- hexagonal K₃P(0001)/trigonal BaSb₂O₆(101̄1) stack: ML-r2SCAN+rVV10 (remark: this method failed a lab check) work of separation 1.15 J/m²
- rock-salt LiF(100)/orthorhombic Ag₃PS₄(100) stack: ML-r2SCAN+rVV10 (remark: this method failed a lab check) work of separation 0.26 J/m²
- Fm-3m Li2S(110) on P63/mmc Ho(0001): ML-r2SCAN+rVV10 (remark: this method failed a lab check) work of separation 1.34 J/m²
- chalcopyrite MgGeAs₂(100)/hexagonal Pd₂Ge(101̄0) stack: ML-r2SCAN+rVV10 (remark: this method failed a lab check) work of separation 1.98 J/m²
- P6/mmm NbB2(11-20) on P4/mmm NbIr(110): ML-r2SCAN+rVV10 (remark: this method failed a lab check) work of separation 4.82 J/m²
- tetragonal ZrAl₃(001)/rhombohedral BaTiO₃(112̄0) stack: ML-r2SCAN+rVV10 (remark: this method failed a lab check) work of separation 1.71 J/m²
- P-3m1 La2O3(01-11) on Fm-3m Cs2ZrCl6(111): ML-r2SCAN+rVV10 (remark: this method failed a lab check) work of separation 0.36 J/m²
- tetragonal TiAl(110)/tetragonal SnO₂(100) stack: ML-r2SCAN+rVV10 (remark: this method failed a lab check) work of separation 3.63 J/m²